A fitted model's guesses for real and hypothetical materials (not calculations)

ML-r2SCAN with hybrid band edges run on amorphous Ti₀.₆Dy₀.₄O₁.₈ gate dielectric on 4H-SiC (remark: a learned potential made the glass; this method failed a lab check; 4f levels left out) finished: ΔEc (Ti₀.₆Dy₀.₄O₁.₈ relative to 4H-SiC) = -0.28 eV
ML-r2SCAN with hybrid band edges run on amorphous B0.9Y0.1O1.5 on GaN (remark: a learned potential made the glass; this method failed a lab check) finished: ΔEc (B₀.₉Y₀.₁O₁.₅ relative to GaN) = 4.28 eV
ML-r2SCAN with hybrid band edges run on amorphous Al₀.₈Er₀.₂O₁.₅ gate dielectric on gallium nitride (remark: a learned potential made the glass; this method failed a lab check; 4f levels left out) finished: ΔEc (Al₀.₈Er₀.₂O₁.₅ relative to GaN) = 2.32 eV
ML-r2SCAN with hybrid band edges run on amorphous Si₀.₆B₀.₄Se₁.₈ gate dielectric on molybdenum disulfide monolayer (remark: a learned potential made the glass; this method failed a lab check) finished: ΔEc (Si₀.₆B₀.₄Se₁.₈ relative to MoS₂) = 1.72 eV
ML-r2SCAN with hybrid band edges run on amorphous Ta0.6Hf0.4O1.67N0.42 on GaN (remark: a learned potential made the glass; this method failed a lab check) finished: ΔEc (Ta₀.₆Hf₀.₄O₁.₆₇N₀.₄₂ relative to GaN) = 0.90 eV
ML-r2SCAN with hybrid band edges run on amorphous Al₀.₆Ti₀.₄O₁.₇ gate dielectric on SiGe (remark: a learned potential made the glass; this method failed a lab check) finished: ΔEc (Al₀.₆Ti₀.₄O₁.₇ relative to SiGe) = 1.04 eV
ML-r2SCAN with hybrid band edges run on amorphous Nb0.6Ga0.4O2.1 on GaN (remark: a learned potential made the glass; this method failed a lab check) finished: ΔEc (Nb₀.₆Ga₀.₄O₂.₁ relative to GaN) = 1.13 eV
ML-r2SCAN with hybrid band edges run on amorphous B₀.₆Si₀.₄O₁.₂₄N₀.₃₁ gate dielectric on silicon (remark: a learned potential made the glass; this method failed a lab check) finished: ΔEc (B₀.₆Si₀.₄O₁.₂₄N₀.₃₁ relative to Si) = 3.28 eV
ML-r2SCAN with hybrid band edges run on amorphous SnO2 on Ge (remark: a learned potential made the glass; this method failed a lab check) finished: ΔEc (SnO₂ relative to Ge) = -0.76 eV
ML-r2SCAN with hybrid band edges run on amorphous Si₀.₉Dy₀.₁O₁.₉₅ gate dielectric on gallium nitride (remark: a learned potential made the glass; this method failed a lab check; 4f levels left out) finished: ΔEc (Si₀.₉Dy₀.₁O₁.₉₅ relative to GaN) = 3.78 eV
ML-r2SCAN with hybrid band edges run on amorphous AlTaO₃ gate dielectric on silicon (remark: a learned potential made the glass; this method failed a lab check) finished: ΔEc (AlTaO₃ relative to Si) = 0.95 eV
ML-r2SCAN with hybrid band edges run on amorphous B₀.₆Ti₀.₄O₁.₇ gate dielectric on 4H-SiC (remark: a learned potential made the glass; this method failed a lab check) finished: ΔEc (B₀.₆Ti₀.₄O₁.₇ relative to 4H-SiC) = 0.54 eV
ML-r2SCAN with hybrid band edges run on amorphous Sc₀.₇Mg₀.₃O₁.₃₅ gate dielectric on silicon (remark: a learned potential made the glass; this method failed a lab check) finished: ΔEc (Sc₀.₇Mg₀.₃O₁.₃₅ relative to Si) = 1.71 eV
ML-r2SCAN with hybrid band edges run on amorphous Ti0.6Zr0.4O2 on GaN (remark: a learned potential made the glass; this method failed a lab check) finished: ΔEc (Ti₀.₆Zr₀.₄O₂ relative to GaN) = 0.77 eV
ML-r2SCAN with hybrid band edges run on amorphous Ti₀.₈Tb₀.₂O₁.₉ gate dielectric on gallium nitride (remark: a learned potential made the glass; this method failed a lab check; 4f levels left out) finished: ΔEc (Ti₀.₈Tb₀.₂O₁.₉ relative to GaN) = 0.74 eV
ML-r2SCAN with hybrid band edges run on amorphous Tb0.8Si0.2O1.6 on SiGe (remark: a learned potential made the glass; this method failed a lab check; 4f levels left out) finished: ΔEc (Tb₀.₈Si₀.₂O₁.₆ relative to SiGe) = 2.33 eV
ML-r2SCAN with hybrid band edges run on amorphous Be₀.₉Ga₀.₁O₁.₀₅ gate dielectric on indium phosphide (remark: a learned potential made the glass; this method failed a lab check) finished: ΔEc (Be₀.₉Ga₀.₁O₁.₀₅ relative to InP) = 3.28 eV
ML-r2SCAN with hybrid band edges run on amorphous Sr₀.₈In₀.₂O₁.₁ gate dielectric on InGaP₂ (remark: a learned potential made the glass; this method failed a lab check) finished: ΔEc (Sr₀.₈In₀.₂O₁.₁ relative to InGaP₂) = 0.57 eV
ML-r2SCAN with hybrid band edges run on amorphous Ge₀.₆Mg₀.₄O₁.₃₇N₀.₁₅ gate dielectric on 4H-SiC (remark: a learned potential made the glass; this method failed a lab check) finished: ΔEc (Ge₀.₆Mg₀.₄O₁.₃₇N₀.₁₅ relative to 4H-SiC) = -0.11 eV
ML-r2SCAN with hybrid band edges run on amorphous B₀.₆Si₀.₄O₁.₇ gate dielectric on tungsten disulfide monolayer (remark: a learned potential made the glass; this method failed a lab check) finished: ΔEc (B₀.₆Si₀.₄O₁.₇ relative to WS₂) = 3.25 eV
ML-r2SCAN with hybrid band edges run on amorphous Si₀.₈Mg₀.₂O₁.₁N₀.₄₇ gate dielectric on gallium nitride (remark: a learned potential made the glass; this method failed a lab check) finished: ΔEc (Si₀.₈Mg₀.₂O₁.₁N₀.₄₇ relative to GaN) = 3.07 eV
ML-r2SCAN with hybrid band edges run on amorphous Ti0.6Zr0.4O2 on 4H-SiC (remark: a learned potential made the glass; this method failed a lab check) finished: ΔEc (Ti₀.₆Zr₀.₄O₂ relative to 4H-SiC) = -0.26 eV
ML-r2SCAN with hybrid band edges run on amorphous Be₀.₇Gd₀.₃O₁.₁₅ gate dielectric on gallium nitride (remark: a learned potential made the glass; this method failed a lab check) finished: ΔEc (Be₀.₇Gd₀.₃O₁.₁₅ relative to GaN) = 2.31 eV
ML-r2SCAN with hybrid band edges run on amorphous barium oxide gate dielectric on InGaSb₂ (remark: a learned potential made the glass; this method failed a lab check) finished: ΔEc (BaO relative to InGaSb₂) = 1.87 eV